A fitted model's guesses for real and hypothetical materials (not calculations).

Calculations on the (10-14) facet of NaYTe<sub>2</sub> in R-3m with ML-DFT-r2SCAN yield an ionization potential of 5.06 eV. With ML-DFT-r2SCAN, we obtain for the (110) surface of MgSe in F-43m an ionization potential of 6.48 eV. Calculations on the (110) surface of AgHgVO4 in P4/mmm with ML-DFT-r2SCAN yield an ionization potential of 6.39 eV. With ML-DFT-r2SCAN, we obtain for the (010) facet of Cs<sub>6</sub>SnGa<sub>4</sub>S<sub>10</sub> in P-1 an ionization potential of 3.88 eV. With ML-DFT-r2SCAN, we obtain for the (112) surface of Ca3PbCl8 in I4/mmm an ionization potential of 7.39 eV. Calculations on the (001) facet of Rb<sub>8</sub>Mg<sub>4</sub>Hg<sub>7</sub>P<sub>10</sub> in Amm2 with ML-DFT-r2SCAN yield an ionization potential of 1.99 eV. With ML-r2SCAN+U, we obtain for the (110) facet of K<sub>2</sub>Rb<sub>2</sub>Ti<sub>9</sub>O<sub>20</sub> in P2<sub>1</sub> an ionization potential of 5.82 eV. Calculations on the (112) facet of Be<sub>10</sub>Si<sub>3</sub>O<sub>16</sub> in P-4 with ML-DFT-r2SCAN yield an ionization potential of 7.35 eV. Calculations on the (100) facet of Mg<sub>2</sub>Ge<sub>3</sub>O<sub>8</sub> in P4<sub>3</sub>32 with ML-DFT-r2SCAN yield an ionization potential of 6.74 eV. With ML-DFT-r2SCAN, we obtain for the (110) facet of HfTeO<sub>5</sub> in C2/c an ionization potential of 7.58 eV. Calculations on the (001) surface of Sc2HfS5 in C2/m with ML-r2SCAN+rVV10 yield an ionization potential of 6.11 eV. With ML-DFT-r2SCAN, we obtain for the (102) facet of Mg<sub>4</sub>Te<sub>3</sub>Se in P2 an ionization potential of 6.10 eV. Calculations on the (10-14) facet of MgSrO<sub>2</sub> in R-3m with ML-DFT-r2SCAN yield an ionization potential of 3.84 eV. Calculations on the (100) surface of In2GeAs3Se3 in Pbam with ML-r2SCAN+rVV10 yield an ionization potential of 5.34 eV. With ML-r2SCAN+rVV10, we obtain for the (02-1) facet of Ce<sub>3</sub>Tl<sub>6</sub>InBi<sub>4</sub>S<sub>14</sub> in P1 an ionization potential of 3.85 eV. With ML-DFT-r2SCAN, we obtain for the (01-11) facet of La<sub>2</sub>O<sub>2</sub>Se in P-3m1 an ionization potential of 4.72 eV. Calculations on the (111) surface of MgHg(SO4)2 in C2/m with ML-DFT-r2SCAN yield an ionization potential of 8.03 eV. Calculations on the (010) surface of Sb2OSe2 in P-1 with ML-r2SCAN+rVV10 yield an ionization potential of 5.42 eV. Calculations on the (311) facet of Cs<sub>2</sub>NaScF<sub>6</sub> in Fm-3m with ML-DFT-r2SCAN yield an ionization potential of 7.29 eV. Calculations on the (001) surface of AgHg2GaSe4 in I-42m with ML-DFT-r2SCAN yield an ionization potential of 5.52 eV. With ML-DFT-r2SCAN, we obtain for the (100) facet of Ag<sub>2</sub>LaGaSe<sub>4</sub> in I-42m an ionization potential of 5.49 eV. With ML-r2SCAN+rVV10, we obtain for the (111) facet of Ba<sub>2</sub>SiAs<sub>2</sub> in P2<sub>1</sub>/c an ionization potential of 3.04 eV. With ML-DFT-r2SCAN, we obtain for the (01-12) facet of MgAlAsS in R3m an ionization potential of 5.59 eV. Calculations on the (100) KRbSb2Cl8 surface in #4 with ML-r2SCAN+rVV10 yield an ionization potential of 6.97 eV.